Machine-learning estimates, not calculations

When an orthorhombic Pd3S(111)/cubic LaS(100) stack is calculated with surrogate r2SCAN+rVV10, the work of separation is 2.38 J/m². We ran surrogate r2SCAN+rVV10 on I4/mmm Ba3In2O6(001) on R-3m SrNiF6(11-20) and found that its work of separation is 0.95 J/m².